README: all listed values are machine-learned estimates of what the stated method would give and should not be cited as calculations or measurements. Some random noise has been added.

Question: For a nearest-neighbor Ca$_{\mathrm{C}}$–W$_{\mathrm{i}}$ pair in cubic diamond (C), what is the binding energy (positive if they attract) (between neutral defects) in estimated hybrid DFT (HSE06)? Answer: 7.3 eV.
Property: relaxed film-substrate work of separation; system: an interface holding 5.9 atoms of H per square nanometre between Ag(111) and TaN-ended Ta2N(11-21) (remark: this method has passed no lab check, and failed one on pairs that react); estimated r²SCAN+rVV10 value: 1.71 J/m2.
This section concerns the Be_Si substitutional defect sitting between the Pd2B film and the Si(001) surface (remark: an idealized interface), whose dopant segregation energy (best interface site relative to the semiconductor interior, negative if the interface is preferred) in estimated DFT (r2SCAN) is -1.76 eV.
Within estimated DFT (r2SCAN), the relaxed adhesion energy (work per area to split the interface, minimized over which surface keeps the impurity) for Rh(111) bonded to corundum-structured Al2O3(0001) with 1.2e15 N atoms per square centimetre in between (remark: not checked against measurements) comes to about 0.6 J/m2.
With estimated r²SCAN+rVV10, the work of adhesion (energy per area to part the interface into relaxed surfaces, leaving the impurity where the energy is lower) for Ti2N(110) covered first with 1/3 ML of F and then with NiAl(110) (remark: this method has passed no lab check, and failed one on pairs that react) is 0.52 J/m2.
